Estimated by a model fitted to DFT

Formula	Symmetry	System	Functional	Remark	Result
monoclinic HfO2	-	pair made of P incorporated on the O sublattice and a vanadium interstitial defect	surrogate hybrid DFT (HSE06)	-	complex binding energy (> 0 is attractive) for P_O′ + vanadium_i^× -> (P_O–vanadium_i)′ 0.62 eV
θ-Al2O3	-	vacancy-mediated C_O (V_O partner) in charge state +2	ML-r2SCAN	-	diffusion barrier 2.83 eV
rutile GeO2	-	N_int with charge 0	ML-HSE06	-	migration barrier 1.29 eV
wurtzite BeO	-	nearest-neighbour configuration of one Mg atom in place of a host Be atom and F at a site normally held by O	ML-HSE06	shallow levels aren't counted	ε(-1/-3) above the valence band maximum 8.84 eV
wurtzite ZnO	-	1NN complex of one N atom in an interstitial position with In at a site normally held by Zn	estimated HSE06	shallow levels aren't counted	energy of the +2/+1 transition above the valence band top 0.41 eV
sinoite (Si2N2O)	-	Sc_Si-V_Si complex	surrogate HSE06	shallow levels aren't counted	position of the 0/-1 level above the VBM 2.12 eV
α-quartz SiO2	P3221	vacancy on the Si site beside Be substituting for Si	ML-predicted HSE06	-	binding energy (Fermi level at mid-gap) 1.24 eV
rutile SnO2	-	P on the O sublattice next to the H interstitial	estimated HSE06	-	binding energy (positive if they attract) (Fermi level at the conduction band's bottom) 1.13 eV